* amorphous SiO2/HfO2 gate stack with 75% La–25% Li oxide dipole layer: ML-r2SCAN (remark: a learned potential made the glass; this method failed a lab check; the HfO2 is largely crystalline) threshold shift -0.745 V